Estimates for ideal, clean interfaces

[ML-r2SCAN+rVV10] orthorhombic YScO₃ (100) grown on cubic Cu₃VSe₄ (110): work of separation = 1 J/m²
[ML-r2SCAN+rVV10] P-62m CaAgP(10-10) on R-3m KDyS2(0001): work of separation = 1.1 J/m²
[ML-r2SCAN+rVV10] P63/mmc Pt2Si3(0001) on Pn-3m Cu2O(111) (remark: this method failed a lab check: work of separation): work of separation = 2 J/m²
[ML-r2SCAN+rVV10] orthorhombic Pd₇Se₄ (010) grown on orthorhombic HfSi (210): work of separation = 2.6 J/m²
[ML-r2SCAN+rVV10] tetragonal ThCl₄ (100) grown on trigonal MgI₂ (0001): work of separation = 0.2 J/m²
[ML-r2SCAN+rVV10] hexagonal Be (0001) grown on tetragonal WSi₂ (001): work of separation = 2.5 J/m²
[ML-r2SCAN+rVV10] orthorhombic SrZnO₂ (001) grown on cubic K₂SnCl₆ (111): work of separation = 0.7 J/m²
[ML-r2SCAN+rVV10] cubic BP (111)B grown on cubic Li₂O (111): work of separation = 1.3 J/m²